Predictions of a model fitted to DFT (not simulated directly):

compound; method; interfacial energy γ [J/m2]
HfNi2Si2 on CdSe(10-10); ML-r2SCAN meta-GGA; 0.88